Surrogate-model predictions

Task: estimate the estimated r²SCAN+rVV10 result for the PrCd(111)/SrTiN$_{2}$(001) interface (remark: this method failed a lab check: work of separation).
Answer: ideal work of separation (W$_{sep}$) 1.24 J m⁻²

Task: estimate the estimated r²SCAN+rVV10 result for the MgCl$_{2}$(0001)/Cu$_{2}$MgSiSe$_{4}$(110) interface.
Answer: ideal work of separation (W$_{sep}$) 0.18 J m⁻²

Task: estimate the estimated r²SCAN+rVV10 result for the PdSi(101)/Ti$_{6}$O(0001) interface.
Answer: ideal work of separation (W$_{sep}$) 3.98 J m⁻²

Task: estimate the estimated r²SCAN+rVV10 result for the interface between Sc(0001) and LiGaO$_{2}$(010) (β-NaFeO2 structure) (remark: this method failed a lab check: a work of adhesion's change between two substrates).
Answer: separation work 3.57 J m⁻²

Q: What does estimated r²SCAN+rVV10 give for the Cs(100)/tetragonal GeO$_{2}$(100) interface (remark: this method failed a lab check: work of separation)?
A: The ideal work of separation (W$_{sep}$) is 1.08 J m⁻².

Task: estimate the estimated r²SCAN+rVV10 result for the CrSb(0001)/HfMo$_{2}$(100) interface.
Answer: ideal work of separation (W$_{sep}$) 3.44 J m⁻²

Task: estimate the estimated r²SCAN+rVV10 result for the SrO(100)/Ba$_{2}$SnO$_{4}$(001) interface.
Answer: ideal work of separation (W$_{sep}$) 0.49 J m⁻²

Task: estimate the estimated r²SCAN+rVV10 result for the NbP(101)/Ta$_{2}$C(10$\bar{1}$0) interface.
Answer: ideal work of separation (W$_{sep}$) 4.97 J m⁻²

Q: What does estimated r²SCAN+rVV10 give for the TaN(10$\bar{1}$0) [P$\bar{6}$2m]/WB$_{2}$(0001) interface?
A: The ideal work of separation (W$_{sep}$) is 5.28 J m⁻².

Task: estimate the estimated r²SCAN+rVV10 result for the CoGe(110)/Ni$_{3}$Si(110) interface.
Answer: ideal work of separation (W$_{sep}$) 3.83 J m⁻²

Q: What does estimated r²SCAN+rVV10 give for Au(001) on MoO2(100) (tugarinovite structure) (remark: this method has passed no lab check, and failed one on pairs that react)?
A: The separation work is 1.15 J m⁻².

Task: estimate the estimated r²SCAN+rVV10 result for Pmc21 InGaN2(100) [wurtzite (11-20)] on Pm-3m LaAlO3(110).
Answer: ideal work of separation (W$_{sep}$) 1.99 J m⁻²

Q: What does estimated r²SCAN+rVV10 give for I4/mmm WSi2(110) on P21/c Pd7Se2(001)?
A: The ideal work of separation (W$_{sep}$) is 3.09 J m⁻².

Task: estimate the estimated r²SCAN+rVV10 result for P6/mmm TaB2(10-11) on P6/mmm LaZn5(10-10).
Answer: ideal work of separation (W$_{sep}$) 2.52 J m⁻²

Task: estimate the estimated r²SCAN+rVV10 result for I4/mcm Mo5Si3(110) on Pnma TiSi(001).
Answer: ideal work of separation (W$_{sep}$) 3.46 J m⁻²

Task: estimate the estimated r²SCAN+rVV10 result for the Y$_{2}$BiO$_{2}$(001)/NbRuSb(100) interface (remark: this method failed a lab check: work of separation).
Answer: ideal work of separation (W$_{sep}$) 2.07 J m⁻²